| compound | space group | case | method | remark | result |
|---|---|---|---|---|---|
| In2CoRh | P4/mmm, No. 123 | - | ML-DFT-r2SCAN | - | imaginary part of the interband dielectric function at 1.25 eV 23 |
| TiN (001)/Y2SiO5 (−111) (X2 oxyorthosilicate structure) interface | - | - | ML-r2SCAN+rVV10 | this method failed a lab check | Young's contact angle 109 deg |
| interface of Al0.25Ga0.75As0.75P0.25 with Al0.3125Ga0.6875As0.5625Sb0.4375, strained to GaAs (001) | - | - | ML-HSE06 with spin–orbit coupling | - | estimated Eg(first layer) 1.8 eV |
| BaMgPo2 | R-3m, No. 166 | - | ML-r2SCAN+rVV10 shifted to the HSE06 gap | - | estimated optical absorption onset relative to Eg 0.28 eV |
| Sr2Pt6GaGe | C2/m | - | ML-DFT-r2SCAN | - | estimated Eg (with SOC) 0.0 eV |
| Zr4PtCuC2 | P-6m2, No. 187 | - | ML-DFT-r2SCAN | - | ε″(633 nm) 13 |
| SrCo7BrO9 | Cmcm | - | ML-r2SCAN+U shifted to the HSE06 gap | - | zero-frequency electronic refractive index 2.3 |
| Pnma SrNbO3(100) on P63/m Si3N4(10-10) | - | - | ML-r2SCAN+rVV10 with HSE06 band edges | this method failed a lab check | p-type Schottky barrier 2.7 eV |
| Sc3Al3N | Fd-3m, No. 227 | - | ML-DFT-r2SCAN | - | density 3.3 g/cc |
| ScPdAu | R32, No. 155 | - | ML-DFT-r2SCAN | - | imaginary part of the interband dielectric function at 2 eV 13 |
| Ba2Ca2AlF12 | P-1, No. 2 | - | ML-r2SCAN shifted to the HSE06 gap | - | direct-transition absorption coefficient α(589 nm) 0 per μm |
| CoMg5As | P4/mmm, No. 123 | - | ML-DFT-r2SCAN | - | stiffness matrix element C13 32 GPa |
| Pt9Zn2Al | P4/mmm, No. 123 | - | ML-DFT-r2SCAN | - | stiffness matrix element C33 313 GPa |
| Zr3Mn2Pt | P4/mmm, No. 123 | - | ML-DFT-r2SCAN | - | D(EF) with spin-orbit interaction 0.7 per eV per atom |
| Fm-3m Mg2Si (110)/I4/mmm Sr2SnS4 (001) heterostructure | - | - | ML-r2SCAN+rVV10 with HSE06 band edges | - | conduction band offset ΔEc (positive if lower in the substrate) 0.6 eV |
| MgYSn | I4/mmm, No. 139 | - | ML-DFT-PBEsol | - | net spin moment 0.00 μB per atom |
| MnCu4IrAl2 | P-4m2, No. 115 | - | ML-DFT-r2SCAN | - | lowest plasmon frequency 17 eV |
| Zn9CrAs7Pd7 | Cmmm, No. 65 | - | ML-DFT-r2SCAN | - | stiffness matrix element C44 31 GPa |
| Al3Pt2B | Ibam, No. 72 | - | ML-DFT-r2SCAN | - | reflectivity (450 nm) 42 % |
| In2TeSe | R3m, No. 160 | - | ML-HSEsol | - | estimated direct gap Eg^dir 0.8 eV |
| YSiBrF4 | P2_1/m, No. 11 | - | ML-r2SCAN shifted to the HSE06 gap | - | zero-frequency electronic refractive index 1.8 |
| Ca3Nb2O2(VO4)4 | P-1, No. 2 | (010) facet | ML-DFT-r2SCAN | - | mean in-plane tensile surface stress 0.7 N/m |
| K2Sn2NpS4 | C2/m, No. 12 | - | ML-DFT-HSE06 | - | estimated direct gap Eg^dir 1.4 eV |
| CsK3PbO4 | P-1, No. 2 | - | ML-r2SCAN shifted to the HSE06 gap | - | Abbe coefficient 14 |
| Sr2Mn3Be12V2Pd | P-3, No. 147 | - | ML-DFT-r2SCAN | - | estimated Eg (with SOC) 0.0 eV |
| Al3Au4In | I4/mmm, No. 139 | - | ML-DFT-r2SCAN | - | estimated Eg (with SOC) 0.0 eV |
| Y6SnAs3S2 | C2/m | - | ML-DFT-r2SCAN | - | ρλ product along the least favorable axis 39 ×10⁻¹⁶ Ω m² |
| Ca6Sb5Pt | Cmmm, No. 65 | - | ML-DFT-r2SCAN | - | atomisation energy per atom 3.6 eV atom⁻¹ |
| Mg5Au6 | Immm | - | ML-DFT-r2SCAN | - | reflectivity (633 nm) 82 % |
| Y2SiSe | I41/amd | - | ML-DFT-r2SCAN | - | energy width ΔE of the hyperbolic window 0.00 eV |
| YCrSO6 | Pna2_1, No. 33 | - | ML-DFT-HSE06 | - | birefringence 0.06 |
| Sm5Y3O12 | I2_12_12_1, No. 24 | - | ML-DFT-r2SCAN | - | wavenumber of the highest-lying longitudinal polar phonon 595 cm^-1 |